Machine-learning estimates, not calculations

At the estimated HSE06 level, a vacancy on the O sublattice paired with the Ca_Si substitutional defect at nearest-neighbour distance in quartz (SiO2) in P3221 shows a binding energy of the pair in charge state +1 of 5.05 eV.